A fitted model's guesses for known or invented materials

SmSeO2Al (Pmn21) was studied in ML-r2SCAN meta-GGA, where its ion-clamped dielectric constant (r²SCAN) equals 5.22.

Mg$_{5}$Na$_{2}$S$_{6}$ (P4$_{2}$/nmc) was studied in ML-r2SCAN meta-GGA, where its ion-clamped dielectric constant (r²SCAN) equals 3.66.

Na2MoF6 (P-31m) was studied in ML-r2SCAN+U and HSE06, where its high-frequency relative permittivity equals 2.07.

Within ML-HSE06 hybrid DFT, KYSnGeS5 (P-1) is found to have a high-frequency relative permittivity of 5.45.